These calculated values have been blurred a little, so none is exact

approximate r²SCAN predicts that As(i) migration in rutile TiO2 (P42/mnm) (charge state +5) (remark: The test that the top is a first-order saddle didn't settle) has a migration energy barrier along the [0 0 1] direction of 0.27 eV.

approximate r²SCAN gives S(i) migration in zircon-type HfSiO4 (I41/amd) (charge state -2) (remark: In r2SCAN a form with the displaced host atom further from the guest, or the host further rearranged, lies up to 0.7 eV below the lowest compact form) a migration energy barrier along the [0 0 1] direction of 0.71 eV.

approximate r²SCAN gives Ti(i) migration in wurtzite BeO (P63mc) (charge state +2, unpaired electrons: 2) a migration energy for two-dimensional diffusion in the (0 0 1) plane of 1.1 eV.

approximate r²SCAN predicts that Zr(i) migration in zinc-blende GaAs (F-43m) (charge state +1, unpaired electrons: 3) (remark: If the spin changes on the way, to 1 unpaired electrons, the barrier in r2SCAN could be as low as 1.26 eV) has a migration energy (Em) for three-dimensional transport of 1.89 eV.

approximate HSE predicts that Ti migration by the interstitial mechanism in HfO2 (Pca21) (polar orthorhombic, charge +2, unpaired electrons: 2) (remark: r2SCAN's barrier changed by +0.40 eV from the smaller supercell to the larger, so it may not be converged in the cell's size; If the spin changes on the way, to 0 unpaired electrons, the barrier in r2SCAN could be as low as 2.57 eV) has a migration energy barrier along the [0 0 1] direction of 3.02 eV.

approximate r²SCAN predicts that F migration by the interstitial mechanism in SiC (F-43m) (3C, charge -1) (remark: At the lowest form or the saddle a carrier is only weakly bound, and spreads over much of the supercell; At the highest saddle the closed shell isn't the lowest electronic state) has a migration energy (Em) for three-dimensional transport of 2.75 eV.